Predictions of a model fitted to DFT for possibly hypothetical materials (not first-principles results).

[ML-r2SCAN meta-GGA] Au₃Ir₉Mg₃Pt₂Sc₃ [I4/m, #87]: plasmonic quality −ε1/ε2 at 633 nm = 0.13
[ML-r2SCAN meta-GGA] ScSn4Zn5 [P4/mmm]: plasmonic quality −ε1/ε2 at 633 nm = 0.59